Approximate values: calculated results with some random noise added.

For reference, the approximate r²SCAN segregation energy (from the interior of GaN) for Mn in place of Al or Ga at the interface of Al0.25Ga0.75N on GaN(0001) (2.85×10¹⁴ per cm²) is 0.0 eV.
We consider Se in place of As at the interface of Al0.25Ga0.75As on GaAs(001) (0.78×10¹⁴ per cm²), for which the approximate r²SCAN segregation energy (from the interior of GaAs) is about 0.0 eV.
Entry for substitutional Tl on Ge or Si sites at the Ge/Si(110) interface (0.8×10¹⁴/cm²): approximate r²SCAN segregation energy (from the interior of Si) = -0.30 eV.
Approximate HSE06 segregation energy (from the interior of Si0.5Ge0.5) for an interfacial Te_Ge or Te_Si defect in the Si₀.₅Ge₀.₅/Si(110) heterostructure (1.19×10¹⁴/cm²) (remark: the alloy is an ordered stand-in): about 0.0 eV.
For the GaP/Si(001) heterojunction with Na incorporated interstitially at the interface (0.84×10¹⁴/cm²), approximate r²SCAN gives the segregation energy (from the interior of GaP) as about -0.08 eV.
For reference, the approximate HSE06 segregation energy (from the interior of Ge) for bismuth occupying the germanium site at the interface of GaAs grown on (001)-oriented germanium (1.55×10¹⁴/cm²) is -0.1 eV.
For an interfacial N_Ge or N_Si defect in the Si₀.₅Ge₀.₅/Si(111) heterostructure (1.95×10¹⁴/cm²) (remark: another sort of site lies lower; the alloy is an ordered stand-in), the segregation energy (from the interior of Si) expected from approximate r²SCAN is about -0.13 eV.
If approximate HSE06 is used for Be substituting for Al or In at the In₀.₅Al₀.₅As/InP(001) interface (1.43×10¹⁴/cm²), the resulting segregation energy (from the interior of InP) is -0.1 eV.
Modelling Mn substituting for Al or Ga at the Al₀.₅Ga₀.₅As/GaAs(001) interface (1.56×10¹⁴/cm²) with approximate HSE06, one finds that the segregation energy (from the interior of GaAs) is about -0.05 eV.
In approximate HSE06, the segregation energy (from the interior of Si) associated with an interfacial Sn_Ge or Sn_Si defect in the Si₀.₇₅Ge₀.₂₅/Si(110) heterostructure (1.19×10¹⁴/cm²) (remark: the alloy is an ordered stand-in) is 0.1 eV.
For the segregation energy (from the interior of Si0.5Ge0.5) for an interfacial In_Ge or In_Si defect in the Si₀.₅Ge₀.₅/Si(110) heterostructure (1.19×10¹⁴/cm²) (remark: the alloy is an ordered stand-in), the approximate r²SCAN value is about 0.05 eV.
The segregation energy (from the interior of Si0.25Ge0.75) obtained with approximate r²SCAN for interstitial bromine at the interface of germanium grown on (001)-oriented Si₀.₂₅Ge₀.₇₅ (1.59×10¹⁴/cm²) (remark: the alloy is an ordered stand-in) is about -0.11 eV.
For the segregation energy (from the interior of Si) of In in place of Ge or Si at the interface of Si0.75Ge0.25 on Si(110) (0.6×10¹⁴ per cm²) (remark: the alloy is an ordered stand-in), approximate r²SCAN yields -0.08 eV.
Q: What is the approximate HSE06 segregation energy (from the interior of Si0.5Ge0.5) for an interfacial Bi_Ge or Bi_Si defect in the Si₀.₅Ge₀.₅/Si(001) heterostructure (1.69×10¹⁴/cm²) (remark: the alloy is an ordered stand-in)? A: -0.09 eV.
Q: What is the approximate HSE06 segregation energy (from the interior of Al0.5Ga0.5As) for Fe substituting for Al or Ga at the Al₀.₅Ga₀.₅As/GaAs(001) interface (1.56×10¹⁴/cm²)? A: 0.01 eV.
